Estimated by a model fitted to DFT

monoclinic HfO2 (space group P21/c), single Be interstitial as a nearest neighbour of Nb occupying one Hf site
functional: ML-estimated HSE06
remark: shallow levels aren't counted
thermodynamic charge transition level (+3/+2) from the valence band: 3.25 eV